## rhombohedral TbNi6Ge4 (#166)
ML-r²SCAN, quasi-harmonic to first order results
r2SCAN-calculated average linear thermal expansivity at T = 300 K: 16 ppm/°C

## 1L-MoSSe (S side down) in contact with V (110)
ML-r²SCAN+rVV10 results
unrelaxed interfacial cleavage energy: 2.5 J/m2

## triclinic Mg2SnGeP4 (#1), point defect V_P
ML-DD-RSH-CAM results
remark: further charges may be stable
(0/-1) charge transition level above the VBM: 1.3 eV

## Co5Ir (P4/mmm)
ML-r2SCAN results
bulk elastic modulus: 227 GPa

## monoclinic Ho2Fe2C3 (#12), (10-1) surface
ML-r2SCAN results
electron work function: 3.3 eV

## TiNiRhPd (Pmmm)
ML-r2SCAN results
formation energy: -0.6 eV per atom

## cubic PdPbO4 (#227)
ML-r²SCAN and r²SCAN+rVV10 results
εs: 14

## monoclinic Hf2Zr2Y3 (#12)
ML-r2SCAN results
predicted band gap Eg: 0.0 eV